{"compound": "Al2SbP", "space_group": "P-4m2", "system": "P on Al's site", "method": "ML-HSE", "remark": "further charges may be stable", "(+/0) thermodynamic transition level above the valence band edge [eV]": 0.80}
{"compound": "BaZnF4(101) slab", "space_group": "Pnma, orthorhombic", "method": "ML-r²SCAN", "ionization potential (IP) [eV]": 6.97}
{"compound": "K2PbBr4", "space_group": "Cmmm, orthorhombic", "method": "ML-r2SCAN+rVV10", "hole effective mass mp* [m₀]": 3.3}
{"compound": "HfSn3O5", "space_group": "C2/m, monoclinic", "method": "ML-r²SCAN", "electronic part of the relative permittivity at the r²SCAN level": 5.96}
{"compound": "P63mc ZnO(10-10) on I4/mmm Ca2ZnN2(001)", "method": "ML-r2SCAN+rVV10", "remark": "this method failed a lab check", "ideal work of separation (W_sep) [J/m^2]": 1.53}
{"compound": "P5S8", "space_group": "C2/m", "system": "at 300 K", "method": "ML-r²SCAN", "monoisotopic lattice thermal conductivity [W/(m K)]": 1.52}
{"compound": "Ba3OS2", "space_group": "P-3m1, trigonal", "method": "ML-r²SCAN", "average linear thermal expansion coefficient at 300 K [10⁻⁶/K]": 15.9}
{"compound": "Li4CdSi2O7", "space_group": "Cc, monoclinic", "system": "vacant Si site (Vac_Si)", "method": "ML-r2SCAN with HSE06 band edges", "remark": "further charges may be stable", "(0/−) thermodynamic transition level above the valence band edge [eV]": 2.66}
{"compound": "HfSiO4 with a WPt metal gate", "method": "ML-r²SCAN", "remark": "a learned potential made the glass; this method failed a lab check", "effective metal work function [eV]": 4.78}
{"compound": "Ca4HfNi24O30", "space_group": "Immm, orthorhombic", "method": "ML-r2SCAN+U and HSE06", "total (electronic + ionic) dielectric constant": 13.5}
{"compound": "Ca2Sc3Si5Rh30", "space_group": "Pnnm, orthorhombic", "method": "ML-r²SCAN", "bulk elastic modulus [GPa]": 210}
{"compound": "amorphous scandium aluminum silicon oxide (Sc0.43Al0.42Si0.15O1.575)", "method": "ML-r²SCAN", "remark": "a learned potential made the glass", "predicted electronic gap counting tail states [eV]": 4.20}
{"compound": "NCl2", "space_group": "Pnma, orthorhombic", "system": "interstitial H (H_i)", "method": "an ML model of the study of a defect (r2SCAN+rVV10, against HSE06's band edges)", "remark": "further charges may be stable", "formation energy of the defect with the Fermi level at mid-gap, under growth conditions that favour it [eV]": 1.24}
{"compound": "amorphous Ga7P4Pb89", "method": "ML-r2SCAN+rVV10", "remark": "a learned potential made the glass", "formation energy E_f [eV atom⁻¹]": 0.00}
{"compound": "Sc10Zn3Fe2Au", "space_group": "I4/mcm", "method": "ML-r²SCAN", "unscreened plasma frequency [eV]": 1.53}
{"compound": "amorphous Sb55Si28Y17 oxide", "method": "ML-r²SCAN", "remark": "a learned potential made the glass", "static relative permittivity": 11.9}
{"compound": "CaPdP2O7", "space_group": "Imma, orthorhombic", "system": "O self-interstitial (O_i), in the growth that favours it most", "method": "ML-r2SCAN with HSE06 band edges", "remark": "further charges may be stable", "formation energy (EF = Eg/2) [eV]": 2.76}
{"compound": "Se", "space_group": "P3121, trigonal", "system": "Se vacancy hopping, path: the easiest", "method": "ML-r2SCAN+rVV10 on a learned potential's paths", "migration barrier Em [eV]": 0.56}
{"compound": "B4Mo2WO15", "space_group": "Pm", "system": "N on O's site", "method": "ML-r2SCAN with HSE06 band edges", "remark": "further charges may be stable", "(0/−) thermodynamic transition level above the valence band edge [eV]": 2.05}
{"compound": "RbMg4BiSb2", "space_group": "P4/mmm, tetragonal", "method": "ML-r2SCAN+rVV10", "electron band mass [m₀]": 0.33}
{"compound": "Li6Tl(BO3)3", "space_group": "P21/c, monoclinic", "system": "Tl-on-Li antisite (Tl_Li), in the growth that favours it most", "method": "ML-r2SCAN with HSE06 band edges", "remark": "further charges may be stable", "formation energy (EF = Eg/2) [eV]": 1.35}
{"compound": "CrB contact to diamond (001)", "method": "ML-r2SCAN with HSE06 band edges", "remark": "this method failed a lab check", "Schottky barrier Φn [eV]": 4.27}
{"compound": "P63/mmc V2AlC(0001) on P2/c NiWO4(120), fit 2", "method": "ML-r2SCAN+rVV10", "remark": "this method failed a lab check", "ideal work of separation (W_sep) [J/m^2]": 2.99}
{"compound": "LaAgPoO(103) slab", "space_group": "P4/nmm, tetragonal", "method": "ML-RPBE", "nitrogen adsorption energy calculated with the RPBE functional [eV]": 1.77}